Estimated by a model fitted to DFT

film of Fm-3m CdF2(111) on P63/mmc ScAl3C3(0001) / surrogate r²SCAN+rVV10 / work of separation W_sep 1.73 J/m^2
film of Fm-3m HoN(100) on P-421m BaS3(001) / surrogate r²SCAN+rVV10 / work of separation W_sep 0.79 J/m^2